Estimates, from a fitted model

For each compound: ML-estimated band gap [eV]; ML-estimated low-frequency dielectric constant; ML-estimated Young's modulus [GPa]; ML-estimated Vickers hardness [GPa]
In2CuSe0.21S3.29: 1.50 12.0 62 2.63
rhombohedral Cr1.8032In0.1568Se3 (chromium indium selenide) (R-3): 0.73 15.8 81 4.13
Rb6Ta1.26Nb2.74S22 (rubidium tantalum niobium sulfide): 1.91 8.6 25.6 1.35
CuS3F: 2.00 7.8 29.6 2.05
monoclinic Er2BaB4O10 (P2_1/c): 5.86 9.9 126 7.7
Na2Be4Ho4O11 (sodium beryllium holmium oxide): 6.02 14.2 187 9.2
Ag1.36K0.64CrO4: 1.92 8.7 38.6 2.32
Cs0.16Rb1.84Sn2Hg3S8: 2.48 12.7 29.4 1.15
Ge0.33SbIn0.67: 0.25 20.1 55 2.79
Te6Zn3AgP: 1.10 12.1 47.5 2.08
FeSeI7: 1.30 7.4 15.0 0.75
Ba2As0.8Sb1.2S5: 1.87 18.2 42.0 1.24
Cd2In2Se5 (cadmium indium selenide): 1.75 12.3 40.4 1.58
Ga0.26Sn0.74Se (gallium tin selenide): 1.09 26.7 46.4 1.21
Ni0.95Cr0.05Br2 (nickel chromium bromide): 2.64 5.8 28.9 1.22
BiTeBr0.04I0.96: 0.44 33.4 26.8 0.79